Surrogate-model predictions

At the ML-predicted DFT-HSE06 level, As on O's site next to interstitial Ni in monoclinic ZrO2 (P21/c) (remark: shallow levels aren't counted) shows a trap depth E_c − E_t (5+/4+) of 3.47 eV. At the ML-DFT-HSE06 level, substitutional Sr on the Hf site neighboring substitutional Mo on the Hf site (Sr_Hf–Mo_Hf) in polar orthorhombic HfO2 (Pca21) (remark: shallow levels aren't counted) shows a trap depth E_c − E_t (1-/2-) of 2.45 eV. At the surrogate DFT-HSE06 level, a vacancy on the Be sublattice neighboring substitutional C on the O site (V_Be–C_O) in wurtzite BeO (remark: shallow levels aren't counted) shows a trap depth E_c − E_t (2+/1+) of 6.88 eV. According to surrogate DFT-HSE06, the K interstitial neighboring substitutional Zn on the Mg site (K_i–Zn_Mg) in MgO (Fm-3m) (remark: shallow levels aren't counted) has a trap depth E_c − E_t (2+/1+) of 5.98 eV. According to surrogate DFT-HSE06, a Sc substitutional neighboring a Ge substitutional (Sc_C–Ge_C) in diamond (C) (remark: shallow levels aren't counted) has a donor ionization energy (1+/0) of 2.6 eV. At the surrogate DFT-HSE06 level, Sb on Zr's site next to interstitial Cr in HfZrO4 (Pc) (an ordered alloy) (remark: shallow levels aren't counted) shows a trap depth E_c − E_t (4+/3+) of 3.66 eV. At the ML-DFT-HSE06 level, substitutional Sc on the Ga site neighboring substitutional Ba on the Ga site (Sc_Ga–Ba_Ga) in α-GaN (remark: shallow levels aren't counted) shows a trap depth E_c − E_t (0/1-) of 2.16 eV. According to surrogate DFT-HSE06, substitutional Y on the B site neighboring a B-on-N antisite (Y_B–B_N) in h-BN (P63/mmc) (remark: shallow levels aren't counted) has a trap depth E_c − E_t (0/1-) of 2.07 eV. At the ML-predicted DFT-HSE06 level, the Co interstitial neighboring substitutional Ti on the C site (Co_i–Ti_C) in 4H-SiC (P63mc) (remark: shallow levels aren't counted) shows a trap depth E_c − E_t (2+/1+) of 2.36 eV. According to estimated DFT-HSE06, substitutional Sn on the Zn site neighboring substitutional Ga on the Zn site (Sn_Zn–Ga_Zn) in wurtzite ZnO (remark: shallow levels aren't counted) has a trap depth E_c − E_t (3+/2+) of 0.57 eV. At the ML-estimated DFT-HSE06 level, P on Si's site next to interstitial Be in beta-Si3N4 (P63/m) (remark: shallow levels aren't counted) shows a trap depth E_c − E_t (2-/3-) of 0.7 eV. According to ML-DFT-HSE06, the Cr interstitial neighboring a vacancy on the Ca sublattice (Cr_i–V_Ca) in alpha-CaF2 (remark: shallow levels aren't counted) has a trap depth E_c − E_t (1-/2-) of 1.76 eV. At the surrogate DFT-HSE06 level, the K interstitial neighboring substitutional Mg on the Al site (K_i–Mg_Al) in theta-Al2O3 (remark: shallow levels aren't counted) shows a donor ionization energy (1+/0) of 6.37 eV. According to surrogate DFT-HSE06, a vacancy on the As sublattice neighboring an As-on-Ga antisite (V_As–As_Ga) in zinc-blende GaAs (remark: shallow levels aren't counted) has a trap depth E_c − E_t (2+/1+) of 1.19 eV.